At the ML-GW (G0W0 from r2SCAN) level, monoclinic AsBe2Sb3Si2 (C2) shows an estimated band-gap energy of 1.17 eV.